| Formula | Space group | Case | Functional | Remark | Formation energy ΔE_f with the Fermi level at the center of the bandgap [eV] |
|---|---|---|---|---|---|
| SrCd3Cu6Sb4S15 | #2 | V_Cu, growth conditions giving the lowest defect formation energy | ML-r²SCAN with HSE06 band edges | further charges may be stable | 0.07 |